Estimates for ideal, clean interfaces

Formula, Theory, Remark, Interface separation energy [J/m^2]
hexagonal Zr₅Al₃C(101̄0) with a monoclinic TaAs₂(201̄) overlayer, estimated r²SCAN+rVV10, -, 2.9
Pm-3m YMg(100) on Fm-3m CoSi2(111), estimated r²SCAN+rVV10, -, 3.3
cubic AuZn(110) with a tetragonal Ni₃P(110) overlayer, estimated r²SCAN+rVV10, -, 2.4
L12 VIr₃(111) with an orthorhombic AuSn₄(010) overlayer, estimated r²SCAN+rVV10, -, 2.7
P-421c Pd4S(001) on I41/a SrMoO4(112), estimated r²SCAN+rVV10, this method failed a lab check: work of separation, 1
P63/mmc Mo2GaC(10-12) on P63/mmc Ti2AlN(10-10), estimated r²SCAN+rVV10, -, 3.4
orthorhombic CsCuO(110) with an AlB2-type YbSi₂(101̄1) overlayer, estimated r²SCAN+rVV10, this method failed a lab check: work of separation, 0.4
rhombohedral Ti₂O₃(0001) with a fcc Au(111) overlayer, estimated r²SCAN+rVV10, -, 2.3
Pmmn RuB2(110) on Fm-3m Ca(100), estimated r²SCAN+rVV10, -, 2.6
orthorhombic Cu₂GeTe₃(010) with a cubic YSe(100) overlayer, estimated r²SCAN+rVV10, -, 0.9
trigonal BaMg₂P₂(101̄1) with a fcc Cu(111) overlayer, estimated r²SCAN+rVV10, this method failed a lab check: work of separation, 1.2
P6/mmm CoSn(0001) on Im-3m W(111), estimated r²SCAN+rVV10, -, 4.9